Within ML-HSE06 + SOC, the GaAs1−xPx (x = 0.6875)/InxAl1−xP (x = 0.625) interface grown on InP(001) (remark: this method failed a lab check) is found to have a CBM of In0.625Al0.375P relative to GaAs0.3125P0.6875 of 0.38 eV. Within ML-HSE06 + SOC, the GaAs1−xPx (x = 0.0625)/In0.125Al0.875As0.6875P0.3125 interface grown on GaAs(001) (remark: this method failed a lab check) is found to have a VBM of GaAs0.9375P0.0625 relative to In0.125Al0.875As0.6875P0.3125 of 0.58 eV. La3Sn7 in contact with AlGaAs2(001) was studied in ML-r2SCAN, where its interfacial energy γ equals -0.05 J/m^2. 1L antimonene supported on Pb(100) was studied in ML-r2SCAN+rVV10, where its unrelaxed W_sep equals 0.38 J/m^2. Within ML-r2SCAN, N5Sr8 (No. 216) is found to have an elastic shear modulus of 15.6 GPa. Within an ML model of a dielectric-dependent hybrid + SOC, the K0.5Na0.5Ta0.25Nb0.75O3/CaxPb1−xSnO3 (x = 0.5) interface grown on PbTiO3(001) (remark: this method failed a lab check) is found to have a VBM of K0.5Na0.5Ta0.25Nb0.75O3 relative to Ca0.5Pb0.5SnO3 of -0.84 eV. Within ML-r2SCAN+U, the (111) surface plane of IrLa2O6Sr (No. 14) (from the bulk band edges) is found to have a valence band maximum below the vacuum level of 3.95 eV. Within ML-r2SCAN, Co2Mg2Pd2Ta3Zr3 (No. 216) is found to have an estimated energy gap of 0.00 eV. Within ML-r2SCAN on a learned potential's paths, Na migration by the interstitial mechanism in Na2UO4 (I4/mmm) (charge: 1, path: the easiest) is found to have an activation energy for migration of 0.35 eV. the β-(InxGa1−x)2O3 (x = 0.125)/β-(AlxGa1−x)2O3 (x = 0.625) interface grown on β-AlGaO3(−201) was studied in an ML model of a dielectric-dependent hybrid + SOC (remark: this method failed a lab check), where its CBM of β-Al1.25Ga0.75O3 relative to β-In0.25Ga1.75O3 equals 1.20 eV. amorphous Si0.78Ca0.22O0.764N0.677 was studied in ML-r2SCAN+rVV10 (remark: a learned potential made the glass), where its ΔE_form equals -2.13 eV/atom. Within ML-r2SCAN+rVV10, amorphous 84.8Ga2O3-5.7Ta2O5-9.5HfO2 (mol%) (remark: a learned potential made the glass) is found to have a density of 5.75 g cm⁻³. CoRuY6 (P4/mmm) was studied in ML-r2SCAN, where its bulk modulus K equals 54 GPa. the β-(InxGa1−x)2O3 (x = 0.125)/β-(InxGa1−x)2O3 (x = 0.25) interface grown on β-Ga2O3(010) was studied in an ML model of a dielectric-dependent hybrid + SOC (remark: this method failed a lab check), where its VBM of β-In0.25Ga1.75O3 relative to β-In0.5Ga1.5O3 equals -0.07 eV. Within ML-r2SCAN, Mo2O6Se9Sn6Sr5 (No. 2) is found to have an electron band mass of 1.32 mₑ. Within ML-r2SCAN+rVV10, RbTlCu3Ag3S4 (P-1) is found to have an electron band mass of 0.46 mₑ.